According to ML-r2SCAN, GaZn₂LaGe (P2₁/m, no. 11) has a ΔHf of -0.54 eV per atom.
At the ML-r2SCAN level, V₂OF₈ (P2/c, no. 13) shows a mh* of 19.9 mₑ.
At the ML-r²SCAN with HSE06's shift level, amorphous Zr41Ta34Cr19La6 oxide (remark: a learned potential made the glass; this method failed a lab check) shows a predicted optical band gap (Tauc) of 4.24 eV.
According to ML-r2SCAN, O in Ti at 600 K has a free energy change per solute atom on segregation from the bulk to grain boundaries of -0.09 eV.